Output of a DFT surrogate for materials that may not exist:

ML-r2SCAN run on Ca3Ag2Au9 [Immm] finished: tensile modulus = 59 GPa
ML-r2SCAN run on Y2HfZn6 [P6/mmm] finished: tensile modulus = 140 GPa
ML-r2SCAN run on CsLi3CaHfGeS3 [P-1] finished: tensile modulus = 51 GPa
ML-r2SCAN+rVV10 run on BeBiAs2F17 [P3] finished: tensile modulus = 22.2 GPa
ML-PBEsol run on CoBi [P6_3/mmc] finished: tensile modulus = 133 GPa
ML-r2SCAN+U run on TiAsO4 [Pc] finished: tensile modulus = 108 GPa
ML-r2SCAN+rVV10 run on Ta3Au5 [Cmmm] finished: tensile modulus = 158 GPa
ML-r2SCAN+D4 run on Cd2AsI [I-42d] finished: tensile modulus = 26.2 GPa
ML-r2SCAN+rVV10 run on Na5Bi4S9 [I4/mmm] finished: tensile modulus = 62 GPa
ML-r2SCAN run on HfNi5N4 [C2/m] finished: tensile modulus = 194 GPa
ML-r2SCAN run on MgNi3Fe8O16 [Pc] finished: tensile modulus = 199 GPa
ML-r2SCAN run on NaLiHgF5 [P3m1] finished: tensile modulus = 41.8 GPa